Machine-learning estimates, not calculations

According to surrogate r2SCAN, Re(i) migration in garnet YAG (charge state +3) has a migration barrier of 1.5 eV.
According to ML-predicted HSE06, the Hf(Ge)-Zn(Ge) associate in alpha-quartz germanium dioxide [No. 152] (remark: shallow levels aren't counted) has a transition level above valence band (0/-1) of 2.16 eV.
At the surrogate HSE06 level, the Cd(Al)-Hf(Al) associate in wurtzite aluminum nitride (remark: shallow levels aren't counted) shows a transition level below conduction band (0/-1) of 0.26 eV.
At the ML-estimated HSE06 level, the F(C)-Ru(Si) associate in 4H-silicon carbide [No. 186] shows a binding energy (positive if they attract) (F_C(0) + Ru_Si(-1) → F_C–Ru_Si(-1)) of 2.21 eV.